Estimates, from a fitted model

For each compound: ML-estimated transverse sound velocity [m/s]; ML-estimated formation enthalpy [eV/at.]; ML-estimated thermal conductivity [W/(m K)]
HgSc6Mg6Se12S4 | 2500 -1.67 1.74
Ca2BeSb2 (calcium beryllium antimonide) | 2600 -0.80 2.04
Ni4Sb5.68Sn6.32 | 2400 -0.23 34.0
SrFe2As0.6P1.4 | 3000 -0.79 3.89
In0.69Al0.31As0.62Sb0.38 | 2300 -0.30 3.82
InSnTe3 | 1500 -0.28 0.56
Y-Mg-Ga-Pt compound YMg5Ga10Pt | 2500 -0.36 15.9
hexagonal Ti0.9Os0.1B1.97 (titanium osmium boride) (P6/mmm) | 6730 -1.00 68